Crystal & Functional & Remark & n-SBH [eV] \\
\hline
PdSi on AlGaN2(000-1) & ML-r2SCAN with HSE06 band edges & this method failed a lab check & 1.9 \\
ZnS (110) with a LaZn₄ overlayer & ML-r2SCAN with HSE06 band edges & this method failed a lab check & 1.0 \\
La2Ni3 on α-Ga2O3(0001) & ML-r2SCAN with HSE06 band edges & this method failed a lab check & 0.0 \\
InAlP₂ (110) with an YAg overlayer & ML-r2SCAN with HSE06 band edges & this method failed a lab check & 0.8 \\
CdS (10-10) with a ZrNi₂Si₂ overlayer & ML-r2SCAN with HSE06 band edges & this method failed a lab check & 0.2 \\
InGaAs₂ (001) with a Pd₅B₂ overlayer & ML-r2SCAN with HSE06 band edges & this method failed a lab check & 0.0 \\
ZrGe2 on InP(110) & ML-r2SCAN with HSE06 band edges & this method failed a lab check & 0.3 \\
InAlP₂ (001) with a TaIr overlayer & ML-r2SCAN with HSE06 band edges & this method failed a lab check & 1.0 \\
c-BN (110) with a HfMo₂ overlayer & ML-r2SCAN with HSE06 band edges & this method failed a lab check & 3.2 \\
LaRh2 on Si(001), with segregated Al & ML-r2SCAN with HSE06 band edges & this method failed a lab check & 0.5 \\
MgCu2 on Si(001) & ML-r2SCAN with HSE06 band edges & this method failed a lab check & 0.4 \\
Ge (111) with an OsB₂ overlayer & ML-r2SCAN with HSE06 band edges & this method failed a lab check & 0.6 \\
F-terminated diamond (110) with a TiAl₂ overlayer & ML-r2SCAN with HSE06 band edges & this method failed a lab check & 0.9 \\
Ge (111) with an Au₂Bi overlayer & ML-r2SCAN with HSE06 band edges & this method failed a lab check & 0.7 \\
YCu2 on AlSb(001) & ML-r2SCAN with HSE06 band edges & this method failed a lab check & 0.6 \\
α-Ga₂O₃ (11-20) with a Ni₂In overlayer & ML-r2SCAN with HSE06 band edges & this method failed a lab check & 0.8 \\
Si (111) with an YCu₅ overlayer & ML-r2SCAN with HSE06 band edges & this method failed a lab check & 0.3 \\
AlN (0001) with a ZrW₂ overlayer & ML-r2SCAN with HSE06 band edges & this method failed a lab check & 3.1 \\
Zr3Cu4Si2 on AlAs(001) & ML-r2SCAN with HSE06 band edges & this method failed a lab check & 0.7 \\
4H-SiC (000-1) with a CaAl₂ overlayer & ML-r2SCAN with HSE06 band edges & this method failed a lab check & 1.9 \\
TaPd3 on H-terminated diamond(111) & ML-r2SCAN with HSE06 band edges & this method failed a lab check & 4.7 \\
Si (001) with a Ta₃B₄ overlayer, with segregated Al & ML-r2SCAN with HSE06 band edges & this method failed a lab check & 0.5 \\
Si (111) with a Ti₂N overlayer, with segregated N & ML-r2SCAN with HSE06 band edges & this method failed a lab check & 0.4 \\
SiGe (110) with a CaSn₃ overlayer & ML-r2SCAN with HSE06 band edges & this method failed a lab check & 0.8 \\
ZnO (0001) with a PtIn₂ overlayer & ML-r2SCAN with HSE06 band edges & this method failed a lab check & -0.3 \\
β-Ga₂O₃ (100) with a HfNi₂Si₂ overlayer & ML-r2SCAN with HSE06 band edges & this method failed a lab check & 0.1 \\
YGa on ZnS(001) & ML-r2SCAN with HSE06 band edges & this method failed a lab check & 0.8 \\
ScCu on AlGaN2(000-1) & ML-r2SCAN with HSE06 band edges & this method failed a lab check & 1.2 \\
ZnO (10-10) with a V₃Pt overlayer & ML-r2SCAN with HSE06 band edges & this method failed a lab check & -0.1 \\
SiGe (001) with a Mo₂C overlayer & ML-r2SCAN with HSE06 band edges & this method failed a lab check & 0.7 \\
PtSn2 on AlGaAs2(001) & ML-r2SCAN with HSE06 band edges & this method failed a lab check & 1.0 \\
ZnO (000-1) with a MgY overlayer & ML-r2SCAN with HSE06 band edges & this method failed a lab check & -0.1 \\